Surrogate-model predictions for possibly hypothetical materials (not first-principles results)

crystal; symmetry; system; method; remark; transition level ε(0/-) measured from the VBM [eV]
Be2Ge2As3P; C2; Rh on Be's site; ML-r²SCAN with HSE06 band edges; further charges may be stable; 1.0
GeRhSe; P21; Cl on Se's site; ML-hybrid DFT (HSE06); further charges may be stable; 0.6